ML estimates for materials that may not exist

- Li₆LuV₄GaS₁₆ in P-1, No. 2: ML-r2SCAN shifted to the HSE06 gap zero-frequency electronic refractive index 2.5
- Y₄NTe₃Cl₃ in P6₃mc, No. 186: ML-r2SCAN meta-GGA effective d_33 along the optimum direction 2 pC/N